Calculated results with some random noise added

Compound, Symmetry, System, Method, Remark, Result
HfO2, Pca2_1, Ta_Hf–N_O, approximate hybrid DFT (HSE06), some electrons of N_O–Ta_Hf(-6) may be the host's own; N_O–Ta_Hf(-6) may not be converged; some electrons of N_O–Ta_Hf(-8) may be the host's own; N_O–Ta_Hf(-8) may not be converged, transition level below conduction band (-6/-8) -0.01 eV
ordered Hf0.5Zr0.5O2, Pc, "V_O–La_Zr, compositionally ordered alloy", approximate hybrid DFT (HSE06), -, transition level below conduction band (+2/+1) 5.25 eV
alpha-quartz GeO2, P3121, N on O's site next to Y on Ge's site, approximate hybrid DFT (HSE06), N_O–Y_Ge can rearrange into a lower defect; the host may rearrange around N_O–Y_Ge(+1); the host may rearrange around N_O–Y_Ge(+2), transition level below conduction band (+2/+1) 3.48 eV
ZnGaInO4, P2/m, "F_i–Hf_In, compositionally ordered alloy", approximate hybrid DFT (HSE06), the host may rearrange around Hf_In–F_i(+1); Hf_In–F_i can rearrange into a lower defect, transition level below conduction band (+1/0) 2.1 eV
hexagonal GaN, -, N_i–Al_Ga, approximate hybrid DFT (HSE06), -, transition level below conduction band (0/-1) 0.5 eV
zinc-blende InP, F-43m, Se on P's site next to Sn on In's site, approximate hybrid DFT (HSE06), -, transition level below conduction band (+2/+1) 0.22 eV
cubic GaAs, -, V_As–Mg_Ga, approximate hybrid DFT (HSE06), -, transition level below conduction band (0/-1) -0.22 eV
diamond-cubic Ge, Fd-3m, C on Ge's site next to C on Ge's site, approximate hybrid DFT (HSE06), -, transition level below conduction band (-1/-2) 0.46 eV
cubic diamond (C), -, Ge_C–Be_C, approximate hybrid DFT (HSE06), at or just beyond a band edge in HSE06, transition level below conduction band (+1/0) 5.55 eV
4H-SiC, P6_3mc, C_i–B_C, approximate hybrid DFT (HSE06), B_C–C_i(+1) has rearranged away from the named sites, transition level below conduction band (+1/-1) 0.53 eV